Estimated by a model fitted to DFT

When diffusing Bi interstitials with charge -1 in monoclinic HfO2 is calculated with surrogate HSE06, the migration barrier is 1.76 eV.